Output of a DFT surrogate for possibly hypothetical materials.

Q: What does ML-RPBE give for the orthorhombic FeZr$_5$(010) surface (space group Cmmm)?
A: The adsorption energy of O by RPBE is -3.01 eV.

Task: estimate the ML-RPBE result for the (0001) surface of ScNi2Si (space group P63/mmc).
Answer: adsorption energy of Cl by RPBE -2.81 eV

Q: What does an ML model of the study of adsorption in HSE06 (starting from r2SCAN's structures) give for the (100) surface of La2SrIr2 (space group C2/c)?
A: The adsorption energy of H by HSE06 is -0.87 eV.

Task: estimate the ML-RPBE result for the (01-15) surface of Ni3InSnS2 (space group R-3m).
Answer: adsorption energy of O by RPBE 0.77 eV

Q: What does ML-RPBE give for the tetragonal Pd$_3$Ge(100) surface (space group P4$_2$/nbc)?
A: The adsorption energy of O by RPBE is 1.37 eV.

Task: estimate the ML-BEEF-vdW, on RPBE's structures result for the triclinic ScGa$_{14}$BO$_{24}$(110) surface (space group P-1).
Answer: adsorption energy of CO by BEEF-vdW -0.40 eV

Q: What does an ML model of the study of adsorption in HSE06 (starting from r2SCAN's structures) give for the monoclinic Mg$_3$Rh$_2$Ga$_7$(111) surface (space group C2/c)?
A: The adsorption energy of CO by HSE06 is -1.31 eV.

Q: What does an ML model of the study of adsorption in HSE06+D4 (starting from r2SCAN's structures) give for the tetragonal LiAlGeTe$_4$(101) surface (space group I-4)?
A: The adsorption energy of H2O by HSE06+D4 is -1.02 eV.

Task: estimate the ML-RPBE result for the orthorhombic Ta$_3$W$_{13}$(100) surface (space group Amm2).
Answer: adsorption energy of N by RPBE -1.92 eV

Task: estimate the ML-RPBE result for the tetragonal Ta$_4$NbW$_4$(001) surface (space group I4/mmm).
Answer: adsorption energy of H by RPBE -0.75 eV

Task: estimate the ML-RPBE result for the orthorhombic YTi$_3$C$_4$(111) surface (space group Cmmm).
Answer: adsorption energy of OH by RPBE -1.17 eV

Q: What does ML-RPBE give for the monoclinic AgCd$_2$InO$_4$(010) surface (space group Cm)?
A: The adsorption energy of N by RPBE is 2.52 eV.

Task: estimate the ML model of the study of adsorption in HSE06+D4 (starting from r2SCAN's structures) result for the orthorhombic BaCr$_2$Os$_4$(103) surface (space group Immm).
Answer: adsorption energy of F by HSE06+D4 -2.00 eV

Task: estimate the ML model of the study of adsorption in HSE06+D4 (starting from r2SCAN+rVV10's structures) result for the tetragonal BaMgAu$_2$Ga(116) surface (space group I-4m2).
Answer: adsorption energy of S by HSE06+D4 -1.93 eV

Q: What does ML-RPBE give for the tetragonal Li$_2$TlAlS$_4$(100) surface (space group I-4)?
A: The adsorption energy of C by RPBE is 3.87 eV.

Task: estimate the ML-RPBE result for the tetragonal YSc$_2$Pt$_9$(111) surface (space group P4/mmm).
Answer: adsorption energy of H by RPBE -0.62 eV

Task: estimate the ML model of the study of adsorption in HSE06 (starting from r2SCAN's structures) result for the (101) surface of Si3Bi2Pb3O12 (space group P21/c).
Answer: adsorption energy of H by HSE06 0.38 eV

Q: What does ML-RPBE give for the (001) surface of Sr4V21Fe9Pt2 (space group Cmce)?
A: The adsorption energy of H by RPBE is -0.43 eV.

Task: estimate the ML-r2SCAN result for the cubic Cu$_2$ReSi(110) surface (space group Fm-3m).
Answer: adsorption energy of Cl by r2SCAN -1.41 eV

Q: What does ML-RPBE give for the tetragonal Mg$_4$Si(121) surface (space group I4/m)?
A: The adsorption energy of N by RPBE is -0.65 eV.

Task: estimate the ML-RPBE result for the rhombohedral Zn$_3$Cl$_3$Ga$_2$(01-15) surface (space group R3m).
Answer: adsorption energy of H by RPBE 0.25 eV

Task: estimate the ML-RPBE result for the orthorhombic Ti$_3$NbS$_2$(001) surface (space group Pbcm).
Answer: adsorption energy of H by RPBE -0.97 eV

Task: estimate the ML-r2SCAN result for the orthorhombic MgPd$_6$Cu$_5$(110) surface (space group Cmmm).
Answer: adsorption energy of CO by r2SCAN -1.73 eV

Q: What does ML-r2SCAN give for the hexagonal Sc$_2$S(20-21) surface (space group P6$_3$mc)?
A: The adsorption energy of H by r2SCAN is -1.34 eV.

Task: estimate the ML-r2SCAN result for the (001) surface of La2IrCuC (space group P4/mmm).
Answer: adsorption energy of N by r2SCAN -1.34 eV

Q: What does ML-r2SCAN give for the monoclinic Mg$_3$SnGe$_2$Sb$_6$(001) surface (space group P2$_1$/c)?
A: The adsorption energy of CO by r2SCAN is -0.42 eV.

Task: estimate the ML-r2SCAN result for the hexagonal TaFe$_2$(10-11) surface (space group P6$_3$/mmc).
Answer: adsorption energy of H by r2SCAN -0.92 eV

Task: estimate the ML model of the study of adsorption in HSE06+D4 (starting from r2SCAN+rVV10's structures) result for the tetragonal Y$_{10}$Si$_2$As$_4$Se$_{29}$(001) surface (space group P4$_2$/n).
Answer: adsorption energy of S by HSE06+D4 0.09 eV

Q: What does an ML model of the study of adsorption in HSE06+D4 (starting from r2SCAN's structures) give for the (102) surface of Mg2ZrPd9 (space group P4/mmm)?
A: The adsorption energy of H2O by HSE06+D4 is -0.92 eV.

Task: estimate the ML-RPBE result for the orthorhombic copper dialuminide(110) surface (space group Cmmm).
Answer: adsorption energy of N by RPBE -0.52 eV

Task: estimate the ML-RPBE result for the monoclinic Ir$_6$Ru$_5$O(11-1) surface (space group C2/m).
Answer: adsorption energy of H by RPBE -0.48 eV

Task: estimate the ML-r2SCAN result for the (111) surface of Na2Cr2USe6 (space group C2/m).
Answer: adsorption energy of H by r2SCAN 0.18 eV